Task: estimate the ML-r2SCAN result for S and Mg on each other's sites in MgS (F-43m) (charge: 0).
Answer: formation energy of a pair of neighbouring anti-site defects 7.49 eV

Task: estimate the ML-r2SCAN+rVV10 result for the Ag–Cr exchange defect in rhombohedral silver chromium disulfide (R-3m) (charge: 0).
Answer: formation energy of a pair of neighbouring anti-site defects 3.32 eV

Q: What does ML-r2SCAN give for the In–Fe exchange defect in cubic FeIn12 (Im-3) (charge: 0)?
A: The formation energy of a pair of neighbouring anti-site defects is 1.39 eV.

Q: What does ML-r2SCAN+U give for the Cr–Sc exchange defect in monoclinic Sc5Cr2O12 (C2) (charge: 0)?
A: The formation energy of a pair of neighbouring anti-site defects is 0.86 eV.

Q: What does ML-r2SCAN give for the As–Li exchange defect in tetragonal LiBeAs (P4/nmm) (charge: 0)?
A: The formation energy of a pair of neighbouring anti-site defects is 4.80 eV.

Q: What does ML-r2SCAN give for the Al–Ga exchange defect in rhombohedral Ga3AlO6 (R-3) (charge: 0)?
A: The formation energy of a pair of neighbouring anti-site defects is 0.00 eV.

Task: estimate the ML-r2SCAN result for the S–Fe exchange defect in tetragonal iron(II) sulfide (P4/nmm) (charge: 0).
Answer: formation energy of a pair of neighbouring anti-site defects 4.53 eV

Q: What does ML-r2SCAN give for the Co–Ga exchange defect in triclinic La2Mg5Ga3Co2 (P1) (charge: 0)?
A: The formation energy of a pair of neighbouring anti-site defects is 0.20 eV.

Task: estimate the ML-r2SCAN+rVV10 result for the Ga–Al exchange defect in tetragonal Al2GaAs3 (I-4m2) (charge: 0).
Answer: formation energy of a pair of neighbouring anti-site defects -0.04 eV

Task: estimate the ML-r2SCAN result for the Mn–Zr exchange defect in cubic ZrMn3C (Pm-3m) (charge: 0).
Answer: formation energy of a pair of neighbouring anti-site defects 1.91 eV

Task: estimate the ML-r2SCAN result for the Co–C exchange defect in orthorhombic C3CoP (Cmcm) (charge: 0).
Answer: formation energy of a pair of neighbouring anti-site defects 3.47 eV

Q: What does ML-r2SCAN give for the Nb–Na exchange defect in triclinic Na3CuNb4O12 (P-1) (charge: 0)?
A: The formation energy of a pair of neighbouring anti-site defects is 3.50 eV.

Q: What does ML-r2SCAN give for Mo and Cs on each other's sites in CsFeMoO5 (P21) (charge: 0)?
A: The formation energy of a pair of neighbouring anti-site defects is 5.70 eV.

Task: estimate the ML-r2SCAN result for the Nb–Cd exchange defect in hexagonal CdNb4O11 (P6322) (charge: 0).
Answer: formation energy of a pair of neighbouring anti-site defects 1.65 eV

Q: What does ML-r2SCAN give for Si and Ni on each other's sites in Ni2Si3 (P-3m1) (charge: 0)?
A: The formation energy of a pair of neighbouring anti-site defects is 2.15 eV.

Task: estimate the ML-r2SCAN+U result for the Cs–S exchange defect in orthorhombic CsPt(SO4)2 (Amm2) (charge: 0).
Answer: formation energy of a pair of neighbouring anti-site defects 5.81 eV